Machine-learning estimates, not calculations

monoclinic HfO2 (space group P21/c), K_Hf substitutional defect immediately neighbouring interstitial Cu by estimated HSE06 (remark: shallow levels aren't counted) => location of ε(-2/-4) above the valence band edge 5.38 eV
sapphire (Al2O3), first-neighbour pair formed by a single Fe atom replacing Al and one Sc atom in place of a host Al atom by ML-estimated HSE06 (remark: shallow levels aren't counted) => transition level above valence band (+1/0) 1.21 eV
cubic diamond (C), single Ge atom replacing C next to one Cl atom in an interstitial position by ML-HSE06 (remark: shallow levels aren't counted) => location of ε(+1/0) above the valence band edge 2.88 eV
4H-SiC (space group P63mc), F_C-Mg_Si complex by ML-estimated HSE06 (remark: shallow levels aren't counted) => location of ε(0/-1) above the valence band edge 1.88 eV